crystal, space group, system, method, remark, result
BaMg3O4 (barium magnesium oxide), P41212, -, ML-r2SCAN, without LO-TO splitting, highest zone-center phonon frequency 688 cm-1
C12H11FeNO5S, P-1, -, ML-HSE06, -, predicted band gap 3.5 eV
Zn0.125Cd0.875S0.1875Se0.8125/HgCdSe (6.25% Hg) grown on GaSb(001), -, -, ML-HSE06 + spin-orbit coupling, this method failed a lab check, electron barrier from the first layer into the second -0.2 eV
tetragonal bismuth oxyfluoride (001)/monoclinic Y2MoO6 (010) stack, -, -, ML-r2SCAN+rVV10, this method failed a lab check, work of separation 1.2 J/m²
Sc5ZrZn6 intermetallic, Cmmm, (0 1 0)-oriented surface, ML-r2SCAN, -, work function 3.9 eV
MnP2SeO7, P-1, "neutral P vacancy, P-rich", ML-r2SCAN+U, -, formation energy 9.8 eV
"amorphous ZrCN (atomic ratio Zr:C:N = 15:79:6, ρ = 1.827 g/cm³)", -, -, ML-r2SCAN+rVV10, a learned potential made the glass, Young's modulus 147 GPa
trigonal GST (0001) with a B2 thorium monotelluride (100) overlayer, -, -, ML-r2SCAN+rVV10 with HSE06 band edges, this method failed a lab check, electron barrier 0.0 eV
Zr2WO6 (zirconium tungsten oxide), P42/nmc, -, ML-r2SCAN+U, without LO-TO splitting, highest zone-center phonon frequency 769 cm-1
Ru2B3 on GaSb(110), -, -, ML-r2SCAN, -, interface energy 1.0 J/m²
NaMo6Se8 (sodium molybdenum selenide), P1, (-2 1 1)-oriented surface, ML-r2SCAN, -, adsorption energy of CO by r2SCAN -1.2 eV
"amorphous W–B–Al–O (18.5 at.% W, 5.8 at.% B, 4.6 at.% Al and 71.1 at.% O)", -, -, ML-r2SCAN with HSE06's shift, a learned potential made the glass; this method failed a lab check, predicted Tauc gap 4.2 eV
LaZn6Ge3Sb6Te3, R-3, -, ML-HSE06, -, predicted band gap 0.3 eV
SrRh2InSi (strontium rhodium indium silicide), P4/nmm, -, ML-r2SCAN, -, plasma frequency 4.1 eV
amorphous AsSbSeS (atomic ratio As:Sb:Se:S = 14:46:30:10), -, -, ML-r2SCAN+rVV10, a learned potential made the glass, formation energy -0.1 eV/atom
cubic calcium oxide (100)/tetragonal magnesium fluoride (110) heterojunction, -, -, ML-r2SCAN+rVV10 with HSE06 band edges, -, valence offset (film less substrate) 5.2 eV
"amorphous Al–Si–Ti–O (19 at.% Al, 14.6 at.% Si, 2.9 at.% Ti and 63.5 at.% O)", -, -, ML-r2SCAN, a learned potential made the glass, formation energy -3.0 eV/atom
Ca2GaSn intermetallic, P21/m, (0 0 1)-oriented surface, ML-r2SCAN, -, adsorption energy of O by r2SCAN -1.5 eV
"amorphous ZrSiBN (atomic ratio Zr:Si:B:N = 16:44:20:20, ρ = 2.835 g/cm³)", -, -, ML-r2SCAN, a learned potential made the glass, static dielectric constant 19
ordered ZnTe0.8S0.2(0 1 0), Imm2, from the bulk band edges, ML-r2SCAN+rVV10, -, ionization energy 5.3 eV
non-crystalline Ga0.14As0.42S0.44, -, -, ML-r2SCAN+D3, a learned potential made the glass, formation energy -0.2 eV/atom
Ba0.5Ca0.5HfO3/BiAl0.25Sc0.75O3 grown on GdScO3(001), -, -, an ML model of a dielectric-dependent hybrid + spin-orbit coupling, this method failed a lab check, electron barrier from the first layer into the second -1.2 eV
"monoclinic zinc metasilicate (100)/cubic germanium (111) heterojunction, lattice match 3", -, -, ML-r2SCAN+rVV10 with HSE06 band edges, -, valence offset (film less substrate) -3.5 eV
"amorphous BiGeCH (atomic ratio Bi:Ge:C:H = 11:24:59:6, ρ = 2.272 g/cm³)", -, -, ML-r2SCAN+rVV10, a learned potential made the glass, formation energy 0.4 eV/atom
MgPd8P2 (magnesium palladium phosphide), C2/m, -, ML-r2SCAN, -, predicted band gap 0.0 eV
Sr3Ru2O7, Ccce, "O migration by the vacancy mechanism, path: the easiest", ML-r2SCAN on a learned potential's paths, -, migration barrier 1.7 eV
Ca2MnIr3As4 (calcium manganese iridium arsenide), P-4m2, "iridium–manganese anti-site defect pair, charge: 0", ML-r2SCAN, -, energy to exchange two nearby atoms 0.1 eV
ThSiS4, I41/acd, Si vacancy, ML-r2SCAN with HSE06 band edges, further charges may be stable, transition level above valence band (+1/0) 1.2 eV
Y6Se3P2Te, C2/m, -, ML-r2SCAN, -, plasma frequency 3.4 eV
Fm-3m Xe(100) on P212121 Ag2SiO3(001), -, -, ML-r2SCAN+rVV10, this method failed a lab check, work of separation 0.3 J/m²
scandium (0001)/lanthanum indate (010) (orthorhombic perovskite type) interface, -, -, ML-r2SCAN+rVV10 with HSE06 band edges, -, electron barrier 0.8 eV
Y2RhSi3, P6/mmm, -, ML-r2SCAN, -, plasma frequency 3.2 eV